Surrogate-model predictions for known or invented materials:

Sr$_{6}$P$_{3}$N (No. 167) (temperature: 300) was studied in ML-DFT (r2SCAN), where its mean lattice thermal conductivity with one isotope of each element at 300 K by the Boltzmann equation in r2SCAN equals 1.92 W/(m K).

Within ML-r²SCAN+rVV10, VCo$_{2}$Pt$_{3}$ (No. 113) is found to have a bulk modulus of 237 GPa.

Substitutional Cu on the Cd site (Cu$_\text{Cd}$) in Ag$_{2}$CdGeS$_{2}$Se$_{2}$ (No. 42) (defect formation energy minimized over growth conditions) was studied in ML-r²SCAN+rVV10 with HSE06 band edges (remark: further charges may be stable), where its formation energy with Fermi level in mid gap equals 0.30 eV.

RbCa$_{23}$Zr$_{3}$TaO$_{32}$ (No. 42) was studied in ML-r²SCAN0 (remark: without LO-TO splitting), where its top optical phonon equals 679 cm-1.

Within ML-r²SCAN with HSE06 band edges, substitutional Co on the La site (Co$_\text{La}$) in LaOF (No. 166) (remark: further charges may be stable) is found to have a transition level above valence band (+1/0) of 1.56 eV.

Pm-3m Ba3SnO(110) on Ia-3 Mg3P2(110) was studied in ML-r²SCAN+rVV10 with HSE06 band edges (remark: this method failed a lab check), where its electron barrier equals 0.20 eV.

Within ML-r²SCAN+rVV10 with HSE06 band edges, cubic silver chloride (110) deposited on orthorhombic potassium cuprate(III) (010) is found to have a valence offset (film less substrate) of -0.51 eV.

Ca$_{3}$Au$_{2}$(101) (No. 71) was studied in ML-r²SCAN+rVV10, where its work function equals 2.86 eV.

Ca$_{3}$ZnO$_{4}$ (No. 186) was studied in ML-DFT (r2SCAN), where its electronic permittivity equals 3.29.

The (111) surface of Cs2TlGaF6 (Fm-3m) was studied in ML-DFT (r2SCAN), where its surface energy equals 0.23 J/m2.

Fe$_{2}$Co$_{4}$SiAs (No. 123) was studied in ML-DFT (r2SCAN), where its bulk modulus equals 213 GPa.

Within ML-r²SCAN+rVV10, cubic ErAuSn (110) with a cubic germanium (111) overlayer (remark: this method failed a lab check) is found to have a work of separation of 2.03 J/m².

Within ML-DFT (r2SCAN), LaSnSb2 (C2221) (remark: without LO-TO splitting) is found to have a top optical phonon of 170 cm-1.

Within ML-r²SCAN+U, Sr$_{2}$GeO$_{4}$ (No. 227) is found to have a bulk modulus of 114 GPa.

Within ML-r²SCAN+U, Fe/Zn site exchange in Zn$_{2}$FeO$_{4}$ (No. 139) (charge: 0) is found to have an energy to exchange two nearby atoms of 0.43 eV.

C on O's site in In2O3 (Pbcn) was studied in ML-hybrid DFT (HSE06) (remark: further charges may be stable), where its transition level above valence band (+1/0) equals 2.48 eV.

Within ML-hybrid DFT (HSE06), K$_{2}$In$_{4}$Mo$_{3}$Se$_{8}$S$_{2}$(100) (No. 6) (from the bulk band edges) is found to have an ionization energy of 4.48 eV.

Within ML-r²SCAN+rVV10, a-Te$_{18.2}$Bi$_{14.5}$Mg$_{4.5}$O$_{62.8}$ (remark: a learned potential made the glass) is found to have a formation energy of -1.35 eV/atom.

Y$_{3}$O$_{4}$ (No. 14) was studied in ML-DFT (r2SCAN), where its energy of formation equals -3.63 eV/atom.

Within an ML model of a dielectric-dependent hybrid + SOC, the junction between Ba$_{0.5}$Sr$_{0.5}$TiO$_{3}$ and lead metastannate on Ba$_{0.5}$Sr$_{0.5}$TiO$_{3}$(001) (remark: this method failed a lab check) is found to have an electron barrier from the first layer into the second of 0.16 eV.

Ru$_{3}$Os(0001) (No. 194) was studied in ML-DFT (r2SCAN), where its adsorption energy of H2O by r2SCAN equals -0.63 eV.

a-Nb$_{9.1}$W$_{7.6}$Hf$_{7}$Al$_{6.7}$O$_{69.6}$ was studied in ML-r²SCAN+rVV10 (remark: a learned potential made the glass), where its density equals 5.45 g/cm³.

Within ML-DFT (r2SCAN), Cs$_{2}$TlIBr$_{2}$(112) (No. 139) is found to have an ionization energy of 5.23 eV.

NaSrBr3 (R3c) was studied in ML-DFT (r2SCAN), where its hole mass equals 5.6 m_e.

Within ML-DFT (r2SCAN), Pr$_{2}$O$_{2}$Se (No. 164) is found to have a shear modulus of 55 GPa.

V/Zr site exchange in Zr$_{2}$V$_{2}$Ta$_{3}$ (No. 12) (charge: 0) was studied in ML-DFT (r2SCAN), where its energy to exchange two nearby atoms equals 0.63 eV.

Within ML-r²SCAN+rVV10, a neutral Na vacancy in Na2HgSiTe4 (I-42m) (Na-rich) is found to have a defect formation energy of 1.95 eV.

Within ML-r²SCAN+U, Ba$_{2}$Cd$_{3}$F$_{10}$ (No. 12) is found to have a shear modulus of 25.8 GPa.

Within ML-DFT (r2SCAN), Sr$_{3}$Se$_{2}$O$_{9}$ (No. 176) is found to have a mean lattice thermal conductivity with one isotope of each element at 300 K by the Boltzmann equation in r2SCAN of 1.29 W/(m K).

Within ML-r²SCAN+rVV10, CaLaY$_{2}$As$_{4}$ (No. 69) is found to have a bulk modulus of 68 GPa.

Within ML-r²SCAN+rVV10, the (221) surface of Al3SbN (Pm-3m) is found to have a work function of 4.12 eV.

tetragonal Ba$_{2}$ZnN$_{2}$ (110) deposited on tetragonal CZTS (100) was studied in ML-r²SCAN+rVV10 with HSE06 band edges, where its valence offset (film less substrate) equals 0.17 eV.